Crystal & Space group & Method & Interband ε2 (1 eV) \\
\hline
Ca9 Ga4 P4 Sr5 & P6̄ & ML-r²SCAN & 9 \\